P63/mmc MoTe2(0001) on R-3m RbTmS2(0001) was studied in ML-r2SCAN+rVV10 with HSE06 band edges (remark: 4f levels left out), where its ΔE$_v$ (film relative to the substrate) equals -0.65 eV.

Within ML-r2SCAN meta-GGA, the (22-3) surface of LiGe4Se8 (C2/m) is found to have a vacuum work function of 5.23 eV.

Within ML-r2SCAN meta-GGA, the Mg-Ag-Sc compound Mg$_5$Ag$_4$Sc (P4/mmm) is found to have a shear modulus of elasticity of 28.5 GPa.

the Ni-Pd-Cu compound Ni$_2$Pd$_3$Cu$_4$ (C2/m) was studied in ML-r2SCAN meta-GGA, where its estimated bandgap equals 0.00 eV.